Values estimated by a neural network for known or invented materials.

According to ML-r2SCAN+rVV10, amorphous Sn16Te76Se8 (at.%) (remark: a learned potential made the glass) has a density (d) of 5.8 g cm⁻³.